Estimated by a model fitted to DFT

According to estimated r²SCAN+rVV10, the CaCu5-type ThIr₅(0001)/rhombohedral SmSI(0001) interface (remark: this method failed a lab check: work of separation) has a work of separation of 1.01 J/m².